Task: estimate the ML-r2SCAN result for Au10Ru9Os6In2Y3 (space group P4/mmm, #123).
Answer: elastic stiffness C66 71.1 GPa

Q: What does ML-r2SCAN give for Mg3TeO6 (space group P21/c)?
A: The elastic stiffness C66 is 87.7 GPa.

Task: estimate the ML-r2SCAN+rVV10 result for Sc4Se5 (space group C2/c, #15).
Answer: elastic stiffness C66 44.0 GPa

Q: What does ML-r2SCAN+rVV10 give for C2H6PI2 (space group P-1, #2)?
A: The elastic stiffness C66 is 4.9 GPa.

Task: estimate the ML-r2SCAN result for CdTaPaO6 (space group P-1).
Answer: elastic stiffness C66 55.9 GPa

Task: estimate the ML-r2SCAN result for FeTiSr2 (space group P4/mmm, #123).
Answer: elastic stiffness C66 15.0 GPa

Q: What does ML-r2SCAN give for La2Rh4InGe3 (space group P-4m2)?
A: The elastic stiffness C66 is 39.6 GPa.

Task: estimate the ML-r2SCAN+rVV10 result for C16H22CoN4O8 (space group P-1, #2).
Answer: elastic stiffness C66 10.0 GPa

Q: What does ML-r2SCAN+rVV10 give for C26H22Li4O10Zn2 (space group P-1, #2)?
A: The elastic stiffness C66 is 9.3 GPa.

Task: estimate the ML-r2SCAN result for YbRu2Pd10 (space group Cmcm).
Answer: elastic stiffness C66 69.2 GPa

Task: estimate the ML-r2SCAN result for Ga2Cu2Mn4O (space group I4/mmm, #139).
Answer: elastic stiffness C66 44.0 GPa

Q: What does ML-r2SCAN+U give for Co2Se(VSe4) (space group C2/c)?
A: The elastic stiffness C66 is 28.4 GPa.

Q: What does ML-r2SCAN give for Mg2Sr2GeSi (space group P4mm, #99)?
A: The elastic stiffness C66 is 36.9 GPa.

Task: estimate the ML-r2SCAN result for La2Ga4PdCu (space group Amm2).
Answer: elastic stiffness C66 55.9 GPa

Task: estimate the ML-r2SCAN result for PtMgY6 (space group I4/mmm, #139).
Answer: elastic stiffness C66 32.6 GPa

Q: What does ML-r2SCAN give for Au5Y4Sc (space group P4/mmm, #123)?
A: The elastic stiffness C66 is 38.7 GPa.

Q: What does ML-r2SCAN give for CaAg5Se5 (space group C2/m, #12)?
A: The elastic stiffness C66 is 14.9 GPa.

Q: What does ML-r2SCAN give for RuScLaGe2 (space group I-4m2, #119)?
A: The elastic stiffness C66 is 62.7 GPa.

Q: What does ML-r2SCAN give for SrYNiSe3 (space group Cmcm)?
A: The elastic stiffness C66 is 33.9 GPa.

Q: What does ML-r2SCAN+U+rVV10 give for W2I4NCl4 (space group Pca21)?
A: The elastic stiffness C66 is 6.6 GPa.

Q: What does ML-r2SCAN+rVV10 and r2SCAN give for NiAs2Se6 (space group C2)?
A: The elastic stiffness C66 is 18.4 GPa.

Q: What does ML-r2SCAN give for Zn4AlRu2Si3 (space group P-4m2, #115)?
A: The elastic stiffness C66 is 78.6 GPa.

Task: estimate the ML-r2SCAN result for Au2Pd5W (space group I4/mmm, #139).
Answer: elastic stiffness C66 83.0 GPa

Q: What does ML-r2SCAN give for Zr4AsSe3 (space group I4/mmm, #139)?
A: The elastic stiffness C66 is 39.2 GPa.